Estimates for ideal, clean interfaces

ML-predicted r²SCAN+rVV10 gives NiAl(110) on an YAlO3(001) (orthorhombic perovskite structure) substrate (remark: this method failed a lab check: a work of adhesion's change between two substrates) a work of separation of 1.71 J m-2.
ML-predicted r²SCAN+rVV10 gives HfO2(110) [Fm-3m]/InTaO4(010) [P2/c] a work of separation of 1.76 J m-2.
ML-predicted r²SCAN+rVV10 gives Zr3AlN(001) [Cmcm]/V3B2(201) [P4/mbm] a work of separation of 3.83 J m-2.
ML-predicted r²SCAN+rVV10 predicts that NdOBr(001) [P4/nmm]/ThO2(110) [Fm-3m] has a work of separation of 0.38 J m-2.
ML-predicted r²SCAN+rVV10 predicts that Sr(111) on a HfSi2(101) (C49 structure) substrate (remark: this method has passed no lab check, and failed one on pairs that react) has a work of separation of 1.83 J m-2.
ML-predicted r²SCAN+rVV10 gives Y(0001) on a B-terminated W2B(001) (CuAl2 structure) substrate (remark: this method has passed no lab check, and failed one on pairs that react) a work of separation of 3.51 J m-2.
ML-predicted r²SCAN+rVV10 predicts that P4/mmm CoPt(001) on P63/mmc PdTe(10-10) has a work of separation of 2.43 J m-2.
ML-predicted r²SCAN+rVV10 gives Be(0001) on Al2SiO5(001) (andalusite structure) (remark: this method failed a lab check: a work of adhesion's change between two substrates) a work of separation of 0.88 J m-2.
ML-predicted r²SCAN+rVV10 predicts that MoP(10-11) [P-6m2]/BiTi8O7(010) [Cmmm] has a work of separation of 2.69 J m-2.
ML-predicted r²SCAN+rVV10 predicts that WC(10-10) [P-6m2]/Mo2B(211) [I4/mcm] has a work of separation of 5.29 J m-2.
ML-predicted r²SCAN+rVV10 predicts that Ga(010) on a NbO(110) (niobium monoxide structure) substrate (remark: this method has passed no lab check, and failed one on pairs that react) has a work of separation of 2.54 J m-2.
ML-predicted r²SCAN+rVV10 predicts that P3121 IrGe4(0001) on Pbcn W2C(101) has a work of separation of 3.77 J m-2.